## Ag$_{2}$SiSe$_{3}$ [No. 36], one silver and one silicon atom with their lattice sites swapped, charge: 0
ML-r²SCAN results
energy to exchange two nearby atoms: 2.16 eV

## Zr$_{5}$Ge$_{3}$ [No. 193], one germanium and one zirconium atom with their lattice sites swapped, charge: 0
ML-r²SCAN results
energy to exchange two nearby atoms: 4.90 eV

## TaNb$_{2}$Ru$_{3}$ [No. 51], one niobium and one ruthenium atom with their lattice sites swapped, charge: 0
ML-r²SCAN results
energy to exchange two nearby atoms: 0.73 eV

## NiAcAlO$_{4}$ [No. 74], one nickel and one actinium atom with their lattice sites swapped, charge: 0
ML-r2SCAN+U results
energy to exchange two nearby atoms: 3.76 eV

## barium metaniobate [No. 14], one niobium and one barium atom with their lattice sites swapped, charge: 0
ML-r²SCAN results
energy to exchange two nearby atoms: 5.12 eV

## LaLi [No. 164], one lanthanum and one lithium atom with their lattice sites swapped, charge: 0
ML-r2SCAN+rVV10 results
energy to exchange two nearby atoms: 1.11 eV

## Yb$_{4}$GeTe$_{4}$ [No. 12], one germanium and one tellurium atom with their lattice sites swapped, charge: 0
ML-r2SCAN+rVV10 results
energy to exchange two nearby atoms: 1.34 eV

## diiron phosphide [No. 62], one iron and one phosphorus atom with their lattice sites swapped, charge: 0
ML-r²SCAN results
energy to exchange two nearby atoms: 3.65 eV

## Mg$_{4}$Ga$_{5}$Ru [No. 83], one ruthenium and one gallium atom with their lattice sites swapped, charge: 0
ML-r²SCAN results
energy to exchange two nearby atoms: 1.13 eV

## Sr$_{2}$MgZnSi$_{2}$ [No. 147], one strontium and one magnesium atom with their lattice sites swapped, charge: 0
ML-r²SCAN results
energy to exchange two nearby atoms: 1.91 eV

## SrCuV$_{2}$O$_{7}$ [No. 62], one copper and one vanadium atom with their lattice sites swapped, charge: 0
ML-r²SCAN results
energy to exchange two nearby atoms: 2.75 eV

## SrAu$_{2}$Ge$_{2}$ [No. 129], one gold and one germanium atom with their lattice sites swapped, charge: 0
ML-r²SCAN results
energy to exchange two nearby atoms: 0.36 eV

## Ti2Mg2Cu2AuPd [P-4m2], Cu and Pd on each other's sites, charge: 0
ML-r²SCAN results
energy to exchange two nearby atoms: -0.08 eV

## CsY2CuSe4 [Cmcm], Y and Cu on each other's sites, charge: 0
ML-r2SCAN+rVV10 results
energy to exchange two nearby atoms: 3.31 eV

## Ca$_{14}$CdZnO$_{16}$ [No. 123], one cadmium and one calcium atom with their lattice sites swapped, charge: 0
ML-r²SCAN results
energy to exchange two nearby atoms: -0.22 eV

## Zr$_{3}$CSb$_{2}$ [No. 71], one carbon and one antimony atom with their lattice sites swapped, charge: 0
ML-r²SCAN results
energy to exchange two nearby atoms: 3.81 eV

## NiRh$_{3}$Si$_{8}$ [No. 221], one rhodium and one silicon atom with their lattice sites swapped, charge: 0
ML-r²SCAN results
energy to exchange two nearby atoms: 1.78 eV

## Te4BiTm3Se8 [R-3m], Bi and Tm on each other's sites, charge: 0
ML-r2SCAN+rVV10 results
energy to exchange two nearby atoms: -0.09 eV

## Be$_{3}$ZnTa$_{2}$O$_{9}$ [No. 164], one tantalum and one zinc atom with their lattice sites swapped, charge: 0
ML-r²SCAN results
energy to exchange two nearby atoms: 0.86 eV

## Ca$_{8}$TcPd$_{5}$ [No. 82], one palladium and one technetium atom with their lattice sites swapped, charge: 0
ML-r²SCAN results
energy to exchange two nearby atoms: 0.04 eV

## Cu2Te2O5Cl2 [P-4], Te and Cu on each other's sites, charge: 0
ML-r²SCAN results
energy to exchange two nearby atoms: 2.54 eV

## Sr$_{6}$Y$_{3}$Zn$_{14}$Ni$_{2}$ [No. 194], one strontium and one yttrium atom with their lattice sites swapped, charge: 0
ML-r²SCAN results
energy to exchange two nearby atoms: 0.17 eV

## ScMgAg$_{4}$ [No. 12], one magnesium and one scandium atom with their lattice sites swapped, charge: 0
ML-r²SCAN results
energy to exchange two nearby atoms: 0.12 eV

## CdZn$_{3}$(CN$_{2}$)$_{4}$ [No. 21], one carbon and one zinc atom with their lattice sites swapped, charge: 0
ML-r²SCAN results
energy to exchange two nearby atoms: 3.52 eV